Estimates for ideal, clean interfaces

Task: estimate the surrogate r2SCAN+rVV10 result for an AlSb(111)B/hexagonal CdSe(0001)B stack.
Answer: interface separation energy 1.05 J/m²

Task: estimate the surrogate r2SCAN+rVV10 result for a Ni2Si(101)/Cu(110) stack.
Answer: interface separation energy 3.39 J/m²

Q: What does surrogate r2SCAN+rVV10 give for a PrMg(100)/TiW(111) [bcc (111)] stack?
A: The interface separation energy is 3.19 J/m².

Q: What does surrogate r2SCAN+rVV10 give for a Ta(110)/NbPd3(101) stack?
A: The interface separation energy is 4.45 J/m².

Task: estimate the surrogate r2SCAN+rVV10 result for Fm-3m ScS(100) on P-3m1 Ge2Sb2Te5(0001) (remark: this method failed a lab check: work of separation).
Answer: interface separation energy 0.72 J/m²

Q: What does surrogate r2SCAN+rVV10 give for a Ge(100)/ZnSe2(100) stack?
A: The interface separation energy is 1.08 J/m².

Task: estimate the surrogate r2SCAN+rVV10 result for a hexagonal C(0001)/Mg(0001) stack.
Answer: interface separation energy 0.2 J/m²

Q: What does surrogate r2SCAN+rVV10 give for a WSi2(110)/Mg4Nb2O9(0001) stack (remark: this method failed a lab check: work of separation)?
A: The interface separation energy is 0.87 J/m².

Q: What does surrogate r2SCAN+rVV10 give for an YCu5(10-10)/YB2(10-10) stack?
A: The interface separation energy is 4.23 J/m².

Q: What does surrogate r2SCAN+rVV10 give for a MgTi2O5(110)/CaWO4(001) stack?
A: The interface separation energy is 0.97 J/m².

Q: What does surrogate r2SCAN+rVV10 give for Sc-terminated ScB2(0001) with a Sb(0001) overlayer (remark: this method has passed no lab check, and failed one on pairs that react)?
A: The work of interfacial separation per unit area is 1.6 J/m².

Q: What does surrogate r2SCAN+rVV10 give for an Ag(110)/SiO2(100) (I-42d) stack (remark: this method failed a lab check: work of separation)?
A: The interface separation energy is 1.57 J/m².

Task: estimate the surrogate r2SCAN+rVV10 result for P-1 HfZrO4(001) [baddeleyite (001)] on Pnna GeAsSe(001).
Answer: interface separation energy 0.49 J/m²

Q: What does surrogate r2SCAN+rVV10 give for Pm-3m CoAl(100) on R-3m B13C2(0001)?
A: The interface separation energy is 5.15 J/m².

Q: What does surrogate r2SCAN+rVV10 give for a ScSe(100)/SnF4(001) stack (remark: this method failed a lab check: work of separation)?
A: The interface separation energy is 2.06 J/m².

Q: What does surrogate r2SCAN+rVV10 give for a RuB2(100)/Ge(111) stack (remark: this method failed a lab check: work of separation)?
A: The interface separation energy is 2.22 J/m².

Q: What does surrogate r2SCAN+rVV10 give for a FePd(101)/MoO3(100) stack (remark: this method failed a lab check: work of separation)?
A: The interface separation energy is 1.15 J/m².

Q: What does surrogate r2SCAN+rVV10 give for a MgF2(100)/RbLuSe2(10-14) stack?
A: The interface separation energy is 0.61 J/m².

Q: What does surrogate r2SCAN+rVV10 give for a VB(010)/FeF2(101) stack (remark: this method failed a lab check: work of separation)?
A: The interface separation energy is 2.62 J/m².

Q: What does surrogate r2SCAN+rVV10 give for a NdS(100)/NaI(100) stack (remark: this method failed a lab check: work of separation)?
A: The interface separation energy is 0.33 J/m².

Q: What does surrogate r2SCAN+rVV10 give for I4/mcm CuAl2(110) on Pbcn CaB2O4(001) (remark: this method failed a lab check: work of separation)?
A: The interface separation energy is 0.63 J/m².

Q: What does surrogate r2SCAN+rVV10 give for a TaSb2(001)/FeAl6(100) stack?
A: The interface separation energy is 2.56 J/m².

Task: estimate the surrogate r2SCAN+rVV10 result for a PdTe(0001)/ThRh3(111) stack.
Answer: interface separation energy 2.5 J/m²

Q: What does surrogate r2SCAN+rVV10 give for a BaS3(001)/Ag2O(110) stack?
A: The interface separation energy is 0.78 J/m².